Estimates for ideal, clean interfaces

Task: estimate the ML-r2SCAN+rVV10 result for P4/mmm SrNb4O6(001) on P63/mmc Zr(0001).
Answer: work of separation per unit area 2.28 J m⁻²